ruthenium metal in P6_3/mmc, tungsten dissolved at low concentration | ML-r2SCAN meta-GGA | dissolution energy from the elemental solute: -0.19 eV
Rh in Fm-3m, dilute Hf solute | ML-r2SCAN meta-GGA | dissolution energy from the elemental solute: -2.62 eV